Surrogate-model predictions

- m-hafnia, La-on-Hf substitution next to a Li-on-Hf substitution (La_Hf–Li_Hf): ML-HSE binding energy Eb (positive = bound) for La_Hf× + Li_Hf• ⇌ (La_Hf–Li_Hf)• 1.32 eV
- sinoite (disilicon dinitride oxide), Te-on-O substitution next to an interstitial Co atom (Te_O–Co_i): ML-HSE binding energy Eb (positive = bound) for Fermi level in the middle of the gap 0.49 eV
- wurtzite aluminum nitride in P63mc, no. 186, Mg-on-Al substitution next to a P-on-N substitution (Mg_Al–P_N): ML-predicted HSE binding energy Eb (positive = bound) for Mg_Al′ + P_N• ⇌ (Mg_Al–P_N)× 0.88 eV
- diamond cubic Si in Fd-3m, interstitial Cl next to interstitial Mn: surrogate HSE binding energy Eb (positive = bound) for Cl_i• + Mn_i• ⇌ (Cl_i–Mn_i)•• 0.53 eV
- monoclinic zirconium dioxide, Sr-on-Zr substitution next to a Zr monovacancy (Sr_Zr–V_Zr): estimated HSE binding energy Eb (positive = bound) for neutral pair from neutral constituents 1.67 eV
- anatase (titanium dioxide), Sn-on-Ti substitution next to an interstitial Be atom (Sn_Ti–Be_i): surrogate HSE binding energy Eb (positive = bound) for Sn_Ti× + Be_i•• ⇌ (Sn_Ti–Be_i)•• 0.01 eV
- 3C-silicon carbide in F-43m, no. 216, F-on-Si substitution next to a Sc-on-C substitution (F_Si–Sc_C): estimated HSE binding energy Eb (positive = bound) for Fermi level at the conduction band minimum 3.3 eV
- wurtzite gallium nitride in P63mc, no. 186, Be-on-Ga substitution next to an interstitial H atom (Be_Ga–H_i): ML-HSE binding energy Eb (positive = bound) for Be_Ga′ + H_i• ⇌ (Be_Ga–H_i)× 1.64 eV
- zinc blende Si0.5Ge0.5, Mg-on-Ge substitution next to an interstitial Li atom (Mg_Ge–Li_i), an ordered alloy: surrogate HSE binding energy Eb (positive = bound) for neutral pair from neutral constituents 1.6 eV
- zinc-blende InP in F-43m, As on P's site next to Ba on In's site: ML-HSE binding energy Eb (positive = bound) for As_P× + Ba_In• ⇌ (As_P–Ba_In)• 0.21 eV
- CuAu-type In0.5Ga0.5As, Li-on-In substitution next to a Ta-on-Ga substitution (Li_In–Ta_Ga), an ordered alloy: estimated HSE binding energy Eb (positive = bound) for Li_In′′ + Ta_Ga•• ⇌ (Li_In–Ta_Ga)× 1.08 eV
- wurtzite ZnO in P63mc, Al on Zn's site next to interstitial O: estimated HSE binding energy Eb (positive = bound) for Al_Zn• + O_i× ⇌ (Al_Zn–O_i)• 0.15 eV